Machine-learning estimates, not calculations

Crystal  Method  Remark  Ideal work of separation [J/m²]
NaCl (110) [Fm-3m] on top of KLaTe₂ (10-14) [R-3m]  ML-r²SCAN+rVV10  -  0.34
Yb (100) [Fm-3m] on top of TiTe₂ (0001) [P-3m1]  ML-r²SCAN+rVV10  -  1.58
CuSe₂ (001) [Pnnm] on top of CsN₃ (101) [I4/mcm]  ML-r²SCAN+rVV10  this method failed a lab check: work of separation  0.43
ZrTe₂ (0001) [P-3m1] on top of Ni₃Ge (100) [Pm-3m]  ML-r²SCAN+rVV10  -  1.87
WC (10-11) [P-6m2] on top of Sr₂PdO₃ (001) [Immm]  ML-r²SCAN+rVV10  this method failed a lab check: work of separation  1.69
P63/mmc CuS(0001) on R3m Ga3PO7(11-20)  ML-r²SCAN+rVV10  this method failed a lab check: work of separation  1.25
Ca(111) on CoSi2(111) (fluorite structure)  ML-r²SCAN+rVV10  this method has passed no lab check, and failed one on pairs that react  2.88
P-3m1 Nd2O3(0001) on P-3m1 SnSe2(0001)  ML-r²SCAN+rVV10  -  0.54
MgSiAs₂ (101) [I-42d] on top of LiI (100) [Fm-3m]  ML-r²SCAN+rVV10  -  0.26
Na₄OI₂ (001) [I4/mmm] on top of GaP (110) [F-43m]  ML-r²SCAN+rVV10  -  0.23
Nd (0001) [P6₃/mmc] on top of HfSi (110) [Pnma]  ML-r²SCAN+rVV10  -  2.42
Im-3m W(111) on Pm-3m HoTl(111)  ML-r²SCAN+rVV10  -  3.39
P4/nmm LaSF(001) on Cmc21 Sr2Nb2O7(010)  ML-r²SCAN+rVV10  -  0.46
TaSi₂ (10-11) [P6₄22] on top of PbTe (111) [Fm-3m]  ML-r²SCAN+rVV10  this method failed a lab check: work of separation  0.94
Hf₂N₂S (0001) [P-3m1] on top of MgTe₂O₅ (010) [Pbcn]  ML-r²SCAN+rVV10  -  1.34
TaN (10-10) [P-62m] on top of ThN (100) [Fm-3m]  ML-r²SCAN+rVV10  -  3.07